Predictions of a model fitted to DFT for materials that may not exist.

According to ML-DFT-r2SCAN, Na3Mg2US6 in C2/m has a mean lattice thermal conductivity with one isotope of each element at 300 K by the Boltzmann equation in r2SCAN of 2.92 W/(m K).